Estimates, from a fitted model

For each compound: ML-estimated total thermal conductivity [W m⁻¹ K⁻¹]; ML-estimated temperature of fusion [K]
RbAg₂Br₃ (rubidium silver bromide): 0.239 616
CdGePAs: 4.43 985
Cd₀.₈₃Be₀.₁₇Te (cadmium beryllium telluride): 1.65 1219
Cl₁₆Hg₃Li₁₀: 0.82 661
YGaTe₃ (yttrium gallium telluride): 1.13 1190
CeBi2IO4: 1.47 1431
Hf2Ga2Se2O5: 3.33 1714
Mn₃Rb₁₂KIBr₁₈: 0.64 823